Estimates, from a fitted model

ML-estimated stiffness coefficient C12 [GPa]:
ordered Bi2Se1.8S1.2 | 31.2
RbBaF3 | 22.0
EuO6 | 20.2
Cs1.94K0.06AgBiCl6 | 20.7
RbCl0.04Br0.96 | 5.3
SrAu2F8 | 19.2
Ir(WO4)2 | 98
YAl8Rh4 | 87